{"compound": "tetragonal InV4Mg12Ba3", "space_group": "P4/mmm", "method": "ML-r2SCAN", "shear modulus [GPa]": 21.8}
{"compound": "tetragonal W6CrSb", "space_group": "P4/mmm", "method": "ML-r2SCAN", "shear modulus [GPa]": 119}
{"compound": "orthorhombic Au17Ag9Ce", "space_group": "Imm2", "method": "ML-r2SCAN", "shear modulus [GPa]": 24.1}
{"compound": "Gd2ZnBi4", "space_group": "P-4m2", "method": "ML-r2SCAN+rVV10", "shear modulus [GPa]": 30.0}
{"compound": "rhombohedral BiY5Te4", "space_group": "R-3m", "method": "ML-r2SCAN+rVV10", "shear modulus [GPa]": 31.5}
{"compound": "monoclinic Sn3In9Zn3Lu6P19", "space_group": "Pm", "method": "ML-r2SCAN+rVV10", "shear modulus [GPa]": 39.9}
{"compound": "BaPt5Ge3", "space_group": "Cmcm", "method": "ML-PBEsol", "shear modulus [GPa]": 43.3}
{"compound": "tetragonal Ta9Tb4Sb3O36", "space_group": "P4/mmm", "method": "ML-r2SCAN", "shear modulus [GPa]": 98}
{"compound": "hexagonal PbHgGaScBa", "space_group": "P-6m2", "method": "ML-r2SCAN+rVV10", "shear modulus [GPa]": 27.0}
{"compound": "orthorhombic InMg2AgS4", "space_group": "Pmn21", "method": "ML-r2SCAN", "shear modulus [GPa]": 17.8}
{"compound": "tetragonal Ni4Mo", "space_group": "I-4m2", "method": "ML-r2SCAN", "shear modulus [GPa]": 96}
{"compound": "orthorhombic Pt4La5", "space_group": "Pnma", "method": "ML-r2SCAN", "shear modulus [GPa]": 16.1}